SiO2/HfO2 (amorphous, oxide dipole layer with Sr/Th = 75/25); ML-DFT (r2SCAN) (remark: a learned potential made the glass; this method failed a lab check; the HfO2 is largely crystalline); shift in threshold voltage: -0.984 V
γ-barium metaphosphate; ML-hybrid DFT (HSE06); estimated band gap: 7.44 eV
Ir2PdRh2 [I4/mmm, No. 139]; ML-DFT (r2SCAN); formation energy from the elements: 0.02 eV atom⁻¹
Ti10Cr2In5PO36 [P1, No. 1]; ML-r2SCAN+U; conduction-band effective mass: 17.8 m_e